# Values estimated by a neural network for materials that may not exist (not first-principles results)

With ML-r2SCAN+rVV10, we obtain for the CoBe₃Se₄ (100) surface (space group P4̄3m) an E_vac − E_VBM of 5.72 eV.

Calculations on the (001) surface of Bi2O2BrCl (space group P4mm) with ML-r²SCAN yield an E_vac − E_VBM of 7.46 eV.

With ML-r2SCAN+rVV10, we obtain for the ZnAgTlGeS₄ (100) surface (space group I4̄) an E_vac − E_VBM of 6.01 eV.

With ML-r²SCAN, we obtain for the Cd₂As₂Te (001) surface (space group P222₁) an E_vac − E_VBM of 5.05 eV.

With ML-r2SCAN+rVV10, we obtain for the AuSn₂Tl₂Rb₃ (010) surface (space group C222) an E_vac − E_VBM of 2.33 eV.

With ML-r²SCAN, we obtain for the WPbO₄ (123) surface (space group I4₁/a) an E_vac − E_VBM of 7.11 eV.

Calculations on the Ta₆ZrGeO₁₉ (210) surface (space group Pnma) with ML-r²SCAN yield an E_vac − E_VBM of 7.18 eV.

Calculations on the (110) surface of Bi2Mg9Te6 (space group C2) with ML-r²SCAN yield an E_vac − E_VBM of 5.21 eV.

Calculations on the SnMgN₂ (010) surface (space group Pmc2₁) with ML-r2SCAN+rVV10 yield an E_vac − E_VBM of 5.33 eV.

Calculations on the Bi₂Se₂S (101̄4) surface (space group R3̄m) with ML-r²SCAN yield an E_vac − E_VBM of 5.21 eV.

With ML-r²SCAN, we obtain for the (110) surface of CdIn2S4 (space group Imma) an E_vac − E_VBM of 6.10 eV.

With ML-r2SCAN+rVV10, we obtain for the NaGeTe₂ (100) surface (space group P1̄) an E_vac − E_VBM of 4.19 eV.

Calculations on the Sn₇TiO₁₆ (101̄4) surface (space group R3̄) with ML-r²SCAN yield an E_vac − E_VBM of 7.50 eV.

Calculations on the KAgI₂ (211) surface (space group I4/mcm) with ML-r²SCAN yield an E_vac − E_VBM of 5.50 eV.

Calculations on the (2-1-13) surface of Ga2O3 (space group R-3) with ML-r²SCAN yield an E_vac − E_VBM of 7.13 eV.

Calculations on the Ga₂CsO₄ (100) surface (space group I4̄) with ML-r2SCAN+U yield an E_vac − E_VBM of 5.79 eV.

With ML-r2SCAN+rVV10, we obtain for the VCr₄CuS₈ (110) surface (space group F4̄3m) an E_vac − E_VBM of 5.49 eV.

Calculations on the (10-10) surface of Nd3AuSnS7 (space group P63) with ML-r²SCAN (remark: 4f levels left out) yield an E_vac − E_VBM of 5.84 eV.

With ML-r2SCAN+rVV10, we obtain for the (100) surface of MoSI (space group Pnma) an E_vac − E_VBM of 5.22 eV.

Calculations on the SrSiO₃ (010) surface (space group Cmme) with ML-r²SCAN yield an E_vac − E_VBM of 4.91 eV.

Calculations on the Mg₂AgBO₄ (102) surface (space group I4̄2m) with ML-r²SCAN yield an E_vac − E_VBM of 4.96 eV.

Calculations on the PtSrSe (100) surface (space group P2₁3) with ML-r²SCAN yield an E_vac − E_VBM of 3.70 eV.

With ML-r2SCAN+U, we obtain for the V₃NbO₈ (201) surface (space group P2/m) an E_vac − E_VBM of 5.63 eV.

Calculations on the ordered Sr₂.₆₂₅Ca₀.₃₇₅Sb₁.₇₅P₀.₂₅ (211) surface (space group P4/mbm) with ML-r2SCAN+rVV10 yield an E_vac − E_VBM of 3.00 eV.